1. CdAg2V4O12 (space group P4/nbm), at T = 300 K: ML-r²SCAN kL (no isotope scattering) 1.33 W/(m K)
2. K2W6Se3S3 (space group P-3): ML-r2SCAN+rVV10 (remark: without LO-TO splitting) highest optical phonon frequency at Γ 394 1/cm
3. interface of Si with Al0.875Ga0.125As0.5P0.5 on Si0.25Ge0.75(001): ML-HSE06 with spin–orbit coupling (remark: this method failed a lab check) VBM of Si relative to Al0.875Ga0.125As0.5P0.5 0.49 eV
4. Y2Sc7Te11 (space group Imm2): ML-r2SCAN+rVV10 Drude plasma frequency 2.73 eV
5. Y2AuTe (space group P4/mmm): ML-r2SCAN+rVV10 K0 75 GPa
6. V3Al (space group Cmcm), (221) surface: ML-LDA E_surf 2.66 J/m2
7. body-centered cubic Nb(100) deposited on α-GaGeTe(0001): ML-r2SCAN+rVV10 with HSE06 band edges (remark: this method failed a lab check) electron barrier height 0.73 eV
8. K2HgGeO4 (space group I-4): ML-r²SCAN rigidity modulus 16.2 GPa
9. Zr3Ti4SiSn2C4 (space group R-3m): ML-r²SCAN Drude plasma frequency 3.71 eV
10. RuAl(110) coating on KMgF3(110): ML-r2SCAN+rVV10 (remark: this method failed a lab check) interfacial work of separation 0.59 J/m2
11. amorphous Si0.8Ba0.2O0.491N0.873: ML-r2SCAN+rVV10 (remark: a learned potential made the glass) mass density (ρ) 3.54 g/cc
12. amorphous As42Mg37Al21 oxide: ML-r²SCAN (remark: a learned potential made the glass) estimated electronic gap counting tail states 3.55 eV
13. RbTl2InBr4 (space group P2/m): ML-r2SCAN+rVV10 formation enthalpy -1.11 eV atom⁻¹
14. Hf4ZrAl3C6 (space group I4/m): ML-r²SCAN rigidity modulus 157 GPa
15. amorphous As60Ga5Si35: an ML model of a learned potential mass density (ρ) 4.06 g/cc
16. BaSr3Sc2GeS7O6 (space group P-1), Sc and Sr on each other's sites, charge: 0: ML-r²SCAN ΔE for site exchange of a nearby atom pair 2.15 eV
17. Y6IrO12 (space group R-3), (10-11) surface, from the bulk band edges: ML-HSE06 IP 6.90 eV
18. RaSc2Si2O8 (space group P2_1/c): ML-r²SCAN estimated bandgap energy 5.23 eV
19. Sc3TaO7 (space group P-1): ML-r²SCAN K0 188 GPa
20. Bi2GeO5 (space group Cmc21), Sn on Bi's site, in the growth that favours it most: ML-r2SCAN with HSE06 band edges (remark: further charges may be stable) formation energy for EF in the middle of the band gap 1.56 eV
21. interface of Al0.125Ga0.875As0.5625Sb0.4375 with In0.4375Al0.5625As0.5P0.5 on InAs(001): ML-HSE06 with spin–orbit coupling (remark: this method failed a lab check) VBM of Al0.125Ga0.875As0.5625Sb0.4375 relative to In0.4375Al0.5625As0.5P0.5 0.62 eV
22. Rb2Pu3TiO12 (space group P4mm): ML-r2SCAN+U me* 3.7 mₑ
23. Hf2RuPdBi2 (space group I-42d), Sn on Bi's site: ML-HSE06 (remark: further charges may be stable) (0/1−) CTL above the VBM 0.01 eV
24. Lu2Ge4O11 (space group P2_12_12): ML-r2SCAN+rVV10 lattice contribution to the thermal conductivity at 300 K (directional average, single isotope per element, r2SCAN + BTE) 3.7 W/(m K)